crystal; symmetry; theory; remark; result
As1 Be1 Ga2 Mg3 N5 Sn1; Pmn2_1; ML-r2SCAN; -; formation energy -0.7 eV per atom
amorphous Al48Ba30Si22 oxynitride with 16% N; -; ML-r2SCAN+rVV10; a learned potential made the glass; formation energy -2.9 eV/atom
sodium selenide (111) [Fm-3m] covered by zinc sulfide (111)A [F-43m]; -; ML-r2SCAN+rVV10 with HSE06 band edges; -; valence offset (film less substrate) 0.4 eV
Be3 Hg8 Se14 Zn3; C2/c; ML-TASK; -; estimated band gap 1.2 eV